Ge/Zn₀.₈₇₅Cd₀.₁₂₅S₀.₁₈₇₅Se₀.₈₁₂₅ heterojunction on GaAs₀.₇₅P₀.₂₅(001)
functional: ML-HSE06 with spin–orbit coupling
remark: this method failed a lab check
VBO (Ge relative to Zn₀.₈₇₅Cd₀.₁₂₅S₀.₁₈₇₅Se₀.₈₁₂₅): 1.55 eV